# Machine-learning estimates for possibly hypothetical materials

ordered Ba₁.₅Sr₁.₅Ir₂O₉ (Pbam) was studied in ML-DFT-r2SCAN, where its static k value equals 24.

PtTe (0001) on top of cubic LaAlO₃ (110), fit 2 was studied in ML-r2SCAN+rVV10 with HSE06 band edges (remark: this method failed a lab check), where its electron barrier height equals 2.1 eV.

Within ML-GW (G0W0 from r2SCAN), BaZr₅O₁₁ (P2₁/c) is found to have an estimated energy band gap of 6.1 eV.

Within ML-DFT-r2SCAN, PbP₆N₁₂H₄ (Fmm2) is found to have a formation energy from the elements of -0.5 eV atom⁻¹.